Pbcn Rh2O3 (100) covered by I-42d MgGeAs2 (001) was studied in ML-r²SCAN+rVV10, where its interface dipole (ID) equals 0.08 eV.
Within ML-r2SCAN, Ta5Ga2Sb (No. 69) is found to have a ρ0 × λ of 21.2 ×10⁻¹⁶ Ω m².